Values estimated by a neural network for known or invented materials.

| compound | space group | case | theory | ionization energy [eV] |
|---|---|---|---|---|
| P2Se3 (diphosphorus triselenide) | #62 | (021) slab, from the bulk band edges | ML-r²SCAN+rVV10 | 5.32 |
| GeMgSr(101) surface | #62 | from the bulk band edges | ML-r2SCAN meta-GGA | 2.45 |
| Br2ClO12Th3V3(001) surface | #12 | from the bulk band edges | ML-r2SCAN meta-GGA | 7.38 |
| LaSb3S9 | Cmcm | (001) surface, from the bulk band edges | ML-HSE06 hybrid DFT | 5.71 |
| BeSe2Zn(113) surface | #115 | from the bulk band edges | ML-HSE06 hybrid DFT | 6.25 |
| Zr2Co6NiO12 | P212121 | (101) surface, from the bulk band edges | ML-HSE06 hybrid DFT | 5.95 |
| NH4PO2 | P21/c | (100) surface, from the bulk band edges | ML-r²SCAN+rVV10 | 5.94 |
| IrLiMn3O6(010) surface | #15 | from the bulk band edges | ML-r2SCAN meta-GGA | 4.36 |